Estimated by a model fitted to DFT

formula & theory & remark & interface separation energy [J m⁻²] \\
\hline
P-31m Ta2N(11-2-1) on P-3m1 SrMg2N2(10-11) & ML-predicted r2SCAN+rVV10 & this method failed a lab check: work of separation & 1.73 \\
Mo$_{3}$Si(110)/PrMg(110) junction & ML-predicted r2SCAN+rVV10 & - & 3.15 \\
Ti$_{2}$GaN(0001)/ZnO$_{2}$H$_{2}$(001) junction & ML-predicted r2SCAN+rVV10 & this method failed a lab check: work of separation & 3.05 \\
CuTe(001)/Rh(111) junction & ML-predicted r2SCAN+rVV10 & - & 1.66 \\
I4/mcm CoSn2(100) on P42/mnm IrO2(110) & ML-predicted r2SCAN+rVV10 & - & 2.08 \\
I-42d CuPN2(100) on R-3 MgTiO3(0001) & ML-predicted r2SCAN+rVV10 & - & 1.86 \\
C2/m Ni3Sn4(100) on P3221 SiO2(10-10) & ML-predicted r2SCAN+rVV10 & this method failed a lab check: work of separation & 2.17 \\